Neural-network predictions for known or invented materials (not simulated directly):

At the ML-r2SCAN level, Pt3PdAl2Mg2 (Pmn21, No. 31) shows an unscreened plasma frequency of 5.4 eV.
According to ML-r2SCAN+rVV10, C12H19F3O3Si2 (P-1, No. 2) has a CBM effective mass of 8 m₀.
According to ML-r2SCAN+rVV10 with HSE06 band edges, a germanium atom occupying a tellurium lattice site in CdCu2SiTe4 (I-42m, No. 121) (remark: further charges may be stable) has a (0/-1) thermodynamic transition level above the valence band edge of 0.5 eV.
At the ML-r2SCAN+rVV10, from the Fermi surface level, AuGa (P-6m2) shows a directionally averaged Drude plasma energy of 7.7 eV.
According to ML-r2SCAN, W2ScAgO8 (C2/c, No. 15) has a CBM effective mass of 2.5 m₀.
According to ML-r2SCAN+rVV10, K3BS3 (P21/c, No. 14) (remark: without LO-TO splitting) has a highest phonon wavenumber at q = 0 (without LO–TO splitting) of 819 cm⁻¹.
According to ML-r2SCAN, the (131) surface of MgInB4 (Cmmm) has a work function of 4.2 eV.
At the ML-r2SCAN+rVV10 level, a-Ge24S44Sb32 (remark: a learned potential made the glass) shows a mass per unit volume of 4.3 g cm⁻³.